Machine-learning estimates, not calculations

[ML-predicted HSE06] InGaZnO4 (P2/m), complex of barium at an indium site and fluorine substituting for oxygen, an ordered alloy (remark: shallow levels aren't counted): charge transition level (+2/+1) below the conduction band minimum = 2.8 eV
[estimated HSE06] tetragonal GeO2, Ga substituting for Ge next to Ga at a Ge site (remark: shallow levels aren't counted): distance of the -1/-2 level below the conduction band = 2.84 eV
[ML-estimated HSE06] bulk 2H-MoS2, Re at a site normally held by Mo immediately neighbouring a single Te atom replacing S (remark: shallow levels aren't counted): depth of the +1/0 level below the CBM = 0.45 eV
[ML-HSE06] anatase TiO2 (I41/amd), nearest-neighbour pair of I at a site normally held by O and the Na interstitial (remark: shallow levels aren't counted): CBM-referenced depth of ε(+4/+2) = 2.49 eV
[ML-estimated HSE06] 3C-SiC, Cl substituting for C immediately neighbouring C at a site normally held by Si (remark: shallow levels aren't counted): transition level below conduction band (+1/0) = 0.04 eV
[ML-HSE06] bixbyite Y2O3, nearest-neighbour configuration of a vacancy on the O sublattice and Co at an interstitial site (remark: shallow levels aren't counted): transition level below conduction band (+1/0) = 1.3 eV
[ML-predicted HSE06] α-quartz SiO2, single F interstitial as a nearest neighbour of Li at a site normally held by Si (remark: shallow levels aren't counted): transition level below conduction band (-1/-2) = 4.56 eV
[surrogate HSE06] sapphire (Al2O3), one As atom in place of a host Al atom directly beside a single Sn atom replacing Al (remark: shallow levels aren't counted): +1/-1 transition level relative to the CBM (downward) = 2.68 eV
[ML-HSE06] wurtzite GaN, Mn on Ga's site next to interstitial Ni (remark: shallow levels aren't counted): +1/0 transition level relative to the CBM (downward) = 1.98 eV
[ML-estimated HSE06] zinc-blende GaAs, Sn at a site normally held by Ga paired with Cu at an interstitial site at nearest-neighbour distance (remark: shallow levels aren't counted): ε(+2/0) measured down from the conduction band edge = 0.39 eV
[surrogate HSE06] monoclinic HfO2, nearest-neighbour pair of the In-on-Hf substitution and N at an interstitial site (remark: shallow levels aren't counted): distance of the +1/0 level below the conduction band = 3.35 eV